ML estimates for materials that may not exist (not first-principles results).

[ML-r2SCAN+rVV10 with HSE06 band edges] SnInKS4 in Fdd2, no. 43, arsenic-for-sulfur substitution (As_S), at the allowed chemical potentials that minimize its formation energy (remark: further charges may be stable): defect formation energy at mid-gap = 1.43 eV
[ML-r2SCAN+U] Ca2AlMoO5 in Cc: bulk modulus B = 131 GPa
[ML-r2SCAN+rVV10 with HSE06 band edges] cubic Nb(110) deposited on orthorhombic Ba2ZnAs2(010) (remark: this method failed a lab check): E_c − E_F at the interface = 0.07 eV
[ML-HSE06 hybrid DFT] Fr2Te in Fm-3m, no. 225, tellurium interstitial (Te_i) (remark: further charges may be stable): (-/0) charge transition level above the VBM = 1.75 eV
[ML-r2SCAN+rVV10] amorphous Hf15.3B13.9Nb5.6O65.3 (remark: a learned potential made the glass): energy of formation from the elements = -3.13 eV/atom
[ML-DFT (PBEsol)] MgGa2SnN4 in I-42m, (101) surface: specific surface energy = 2.23 J/m^2
[ML-r2SCAN+rVV10] cubic RuS2(100)/tetragonal OsAl2(001) interface (remark: this method failed a lab check): ideal work of separation (W_sep) = 2.52 J/m^2
[ML-r2SCAN, quasi-harmonic to first order] Pt2Ti2B3 in Cmcm, no. 63: r2SCAN-calculated average linear thermal expansivity at room temperature = 7.7 ppm/K
[ML-HSE06 with spin–orbit coupling] In0.5Al0.0625Ga0.4375As/GaAsSb (Sb content 62.5%) heterojunction, strained to InP (001) (remark: this method failed a lab check): VBM of In0.5Al0.0625Ga0.4375As relative to GaAs0.375Sb0.625 = -0.54 eV
[ML-r2SCAN meta-GGA] interface between HfRu and CdSe(000-1): interface energy E_int = 0.53 J/m^2
[ML-r2SCAN meta-GGA] Au2In2MgS4O2 in P4122, no. 91, (001) surface plane: valence band maximum below the vacuum level = 5.57 eV
[ML-r2SCAN+U+rVV10] W3Cu4Co2Cl6O9 in Cc, no. 9: ΔH_f = -1.37 eV/atom